Task: estimate the ML-r²SCAN with HSE06 band edges result for the TiSi$_2$/O-terminated diamond (001) interface (remark: this method failed a lab check).
Answer: Φ$_{Bn}$ 3.1 eV

Task: estimate the ML-DFT (r2SCAN) result for ScFe5Al7 [Imm2].
Answer: ω$_p$ 3.2 eV

Task: estimate the ML-HSE06+SOC result for the interface of GaAs$_{1-x}$Sb$_x$ (x = 0.75) with Al$_{0.1875}$Ga$_{0.8125}$As$_{0.5625}$Sb$_{0.4375}$ (substrate: InP(001)) (remark: this method failed a lab check).
Answer: E$_v$(GaAs$_{0.25}$Sb$_{0.75}$) - E$_v$(Al$_{0.1875}$Ga$_{0.8125}$As$_{0.5625}$Sb$_{0.4375}$) 0.4 eV

Task: estimate the ML-RPBE result for the Cu$_{11}$NiY (11$\bar{2}$) surface [C2/m].
Answer: RPBE ΔE$_{ads}$(*H) -0.4 eV

Task: estimate the ML-HSE06+SOC result for the interface of Al$_{0.5625}$Ga$_{0.4375}$As$_{0.9375}$Sb$_{0.0625}$ with GaAs (substrate: In$_{0.125}$Ga$_{0.875}$As(001)) (remark: this method failed a lab check).
Answer: E$_v$(Al$_{0.5625}$Ga$_{0.4375}$As$_{0.9375}$Sb$_{0.0625}$) - E$_v$(GaAs) -0.2 eV

Task: estimate the ML-DFT (PBEsol) result for AlLu$_4$Si$_7$ [C2/m].
Answer: formation energy per atom -0.6 eV/atom

Q: What does ML-DFT (r2SCAN) give for non-crystalline B-Nb-Co (41 at.% Nb and 7 at.% Co, balance B) (remark: a learned potential made the glass)?
A: The ΔE$_{form}$ is -0.4 eV/atom.

Task: estimate the ML-HSE06+SOC result for the interface of In$_x$Al$_{1-x}$As (x = 0.125) with Hg$_{0.25}$Zn$_{0.75}$S$_{0.125}$Se$_{0.875}$ (substrate: GaAs(001)) (remark: this method failed a lab check).
Answer: E$_c$(Hg$_{0.25}$Zn$_{0.75}$S$_{0.125}$Se$_{0.875}$) - E$_c$(In$_{0.125}$Al$_{0.875}$As) -0.7 eV